At the ML-r2SCAN+U level, ZnNiTiO(PO4)2 [Pnma] shows an effective hole mass of 4 m_e.